At the ML-r2SCAN+rVV10 level, the (112) surface of TlPb4YSe6 (I41/amd) shows a VBM depth below vacuum of 4.66 eV.
At the ML-r2SCAN meta-GGA level, the (110) surface of Ca2MgF6 (Fdd2) shows a VBM depth below vacuum of 8.30 eV.
According to ML-r2SCAN+rVV10, the (10-1) surface of BaBi2O4 (C2/c) has a VBM depth below vacuum of 5.00 eV.
According to ML-DFT-LDA, the (001) surface of LaOCl (P4/nmm) has a VBM depth below vacuum of 7.53 eV.
At the ML-r2SCAN meta-GGA level, the (201) surface of CaMoTeO6 (P-421m) shows a VBM depth below vacuum of 7.11 eV.
At the ML-r2SCAN meta-GGA level, the (02-21) surface of GaGeH3CO3 (R-3) shows a VBM depth below vacuum of 6.48 eV.
At the ML-r2SCAN+rVV10 level, the (11-2) surface of Ba6Sr4Li5Al5S20 (Cm) shows a VBM depth below vacuum of 4.93 eV.
At the ML-r2SCAN meta-GGA level, the (001) surface of Ge2TeS6 (C2) shows a VBM depth below vacuum of 6.21 eV.
At the ML-r2SCAN meta-GGA level, the (100) surface of Bi2BeO4 (P21/c) shows a VBM depth below vacuum of 5.15 eV.
At the ML-r2SCAN+rVV10 level, the (101) surface of Sr4PtBi2 (I-42d) shows a VBM depth below vacuum of 3.08 eV.
According to ML-r2SCAN meta-GGA, the (100) surface of C3H2AgN3O3 (P21/c) has a VBM depth below vacuum of 5.85 eV.
At the ML-r2SCAN+rVV10 level, the (01-12) surface of BaCu2GeO4 (P3121) shows a VBM depth below vacuum of 4.19 eV.